Estimates, from a fitted model

Columns: ML-estimated heat of formation [eV per atom]; ML-estimated thermal conductivity [W/(m K)]; ML-estimated Debye θ [K]
PdK8O6: -1.33 1.73 296
SrBr2O6: -0.82 1.63 257
BrOTb: -3.27 3.14 239
AsON: -0.47 11.8 344
NaNd2Eu2BiS8: -1.83 0.96 242
Mg2Na11: 0.03 84 179
PdMnO2: -1.43 36.9 392
FeIO: -1.05 4.35 211